orthorhombic Ca12V7ReO32 in Imm2
functional: ML-HSE
electronic permittivity: 3.67

film of ditungsten boride on gallium nitride (000-1)
functional: ML-r²SCAN
interface energy: 2.56 J/m²

orthorhombic B4AsP3 in Pmn21, Ga incorporated on the As sublattice, in the growth regime where the defect forms most readily
functional: ML-r²SCAN with HSE06 band edges
remark: further charges may be stable
formation energy with Fermi level in mid gap: 1.81 eV

Ga0.375In0.625Sb/aluminum antimonide interface grown on InP(001)
functional: ML-HSE06 + SOC
remark: this method failed a lab check
hole barrier from the first layer into the second: 0.66 eV

IrGe on AlGaAs2(110)
functional: ML-r²SCAN with HSE06 band edges
remark: this method failed a lab check
electron barrier: 0.97 eV

Be(0001) on SiO2(110) (rutile structure)
functional: ML-r²SCAN+rVV10 with HSE06 band edges
electron barrier: 3.57 eV

film of VPd2 on silicon(110)
functional: ML-r²SCAN with HSE06 band edges
remark: this method failed a lab check
electron barrier: 0.63 eV

amorphous C39N38La23 (density 3.587 g/cm³)
functional: ML-r²SCAN
remark: a learned potential made the glass
static dielectric constant: 13.6